Estimated by a model fitted to DFT

film of cubic Ar(110) on monoclinic ScTaO4(110)
functional: ML-predicted r2SCAN+rVV10
work of separation: 0.2 J/m^2

film of C15 MgCu2(100) on orthorhombic Ti3B4(001)
functional: ML-predicted r2SCAN+rVV10
work of separation: 3.1 J/m^2

interface between Ir(111) and lithium metasilicate-structured Li2SiO3(100)
functional: ML-predicted r2SCAN+rVV10
remark: this method failed a lab check: a work of adhesion's change between two substrates
work of separation: 0.6 J/m^2

film of orthorhombic V3B4(001) on orthorhombic Pd2B(110)
functional: ML-predicted r2SCAN+rVV10
work of separation: 3.6 J/m^2

film of hexagonal Tm(10-10) on hexagonal Mg(10-11)
functional: ML-predicted r2SCAN+rVV10
work of separation: 1.8 J/m^2

film of hexagonal C(0001) on trigonal Ta2C(10-10)
functional: ML-predicted r2SCAN+rVV10
work of separation: 1.8 J/m^2

film of trigonal Ag2F(10-10) on rhombohedral Zr3O(10-11)
functional: ML-predicted r2SCAN+rVV10
work of separation: 3.7 J/m^2

film of tetragonal ZnGa2Te4(100) on cubic NaCl(100)
functional: ML-predicted r2SCAN+rVV10
work of separation: 0.1 J/m^2

film of hexagonal TaB2(10-12) on trigonal ZrS2(0001)
functional: ML-predicted r2SCAN+rVV10
remark: this method failed a lab check: work of separation
work of separation: 1.3 J/m^2

film of C15 YPt2(111) on rock-salt NdTe(100)
functional: ML-predicted r2SCAN+rVV10
work of separation: 2.1 J/m^2

film of orthorhombic TcP3(100) on orthorhombic LiC(101)
functional: ML-predicted r2SCAN+rVV10
work of separation: 0.3 J/m^2

film of monoclinic NbSe3(001) on tetragonal LiOH(001)
functional: ML-predicted r2SCAN+rVV10
remark: this method failed a lab check: work of separation
work of separation: 0.2 J/m^2

Ti(0001) on KCl(110) (rock salt structure)
functional: ML-predicted r2SCAN+rVV10
remark: this method failed a lab check: a work of adhesion's change between two substrates
work of separation: 0.7 J/m^2

P-3m1 Sc2C(0001) on Pnnm RuP2(010)
functional: ML-predicted r2SCAN+rVV10
remark: this method failed a lab check: work of separation
work of separation: 3.5 J/m^2

film of cubic NiMnSb(110) on orthorhombic RbO(011)
functional: ML-predicted r2SCAN+rVV10
remark: this method failed a lab check: work of separation
work of separation: 0.4 J/m^2

film of α-Ti3AlC2(0001) on tetragonal CdAs2(100)
functional: ML-predicted r2SCAN+rVV10
remark: this method failed a lab check: work of separation
work of separation: 3.3 J/m^2

Au(001) on Li-ended LiAlO2(101) (γ-LiAlO2 structure)
functional: ML-predicted r2SCAN+rVV10
remark: this method failed a lab check: a work of adhesion's change between two substrates
work of separation: 0.6 J/m^2

film of cubic TaN(100) on hexagonal LiPd(10-10)
functional: ML-predicted r2SCAN+rVV10
work of separation: 2.2 J/m^2

film of NaCl-type ThGe(100) on B2 HoMg(100)
functional: ML-predicted r2SCAN+rVV10
work of separation: 2.1 J/m^2

film of hexagonal Ho(0001) on bcc Na(111)
functional: ML-predicted r2SCAN+rVV10
work of separation: 1.2 J/m^2

film of cubic MgAg(111) on rhombohedral Al2O3(0001)
functional: ML-predicted r2SCAN+rVV10
remark: this method failed a lab check: work of separation
work of separation: 2.5 J/m^2

Fd-3m C(111) on P-3m1 Nd2O3(0001)
functional: ML-predicted r2SCAN+rVV10
work of separation: 1.8 J/m^2

Hf(0001) on MoO2(−101) (tugarinovite structure)
functional: ML-predicted r2SCAN+rVV10
remark: this method has passed no lab check, and failed one on pairs that react
work of separation: 4 J/m^2

interface between Ru(0001) and ruthenium diboride-structured OsB2(110)
functional: ML-predicted r2SCAN+rVV10
remark: this method has passed no lab check, and failed one on pairs that react
work of separation: 4.7 J/m^2

Pm-3m Pd3Sn(100) on Fm-3m Co2FeAl(111)
functional: ML-predicted r2SCAN+rVV10
work of separation: 3.5 J/m^2

film of orthorhombic Fe3C(110) on oP10-CrB4(001)
functional: ML-predicted r2SCAN+rVV10
work of separation: 4.4 J/m^2

film of hexagonal CaIn2P2(0001) on monoclinic As2Te3(001)
functional: ML-predicted r2SCAN+rVV10
work of separation: 1 J/m^2

film of cubic Nb3Sn(100) on tetragonal HfO2(001)
functional: ML-predicted r2SCAN+rVV10
remark: this method failed a lab check: work of separation
work of separation: 2.1 J/m^2

film of δ-NbN(100) on tetragonal VNi3(001)
functional: ML-predicted r2SCAN+rVV10
work of separation: 3.2 J/m^2

film of B2 TiTc(110) on hexagonal Pd2Si(11-21)
functional: ML-predicted r2SCAN+rVV10
work of separation: 4.1 J/m^2

film of cubic Ir(111) on cubic GaN(111)B
functional: ML-predicted r2SCAN+rVV10
remark: this method failed a lab check: work of separation
work of separation: 2.9 J/m^2

Fm-3m Pt(110) on F-43m ScNiBi(110)
functional: ML-predicted r2SCAN+rVV10
remark: this method failed a lab check: work of separation
work of separation: 3.5 J/m^2